crystal, symmetry, theory, light transmittance τv of a 10 nm layer [%]
Hf2Co14TeAs9, P-6m2, ML-DFT (r2SCAN), 22
As2 Sr1 Zn4, #166, ML-DFT (r2SCAN), 23
Ti3Ag, P4/nmm, ML-DFT (r2SCAN), 22
Bi4 La5 Ni1 Pb6 Pt3, #11, ML-DFT (r2SCAN), 22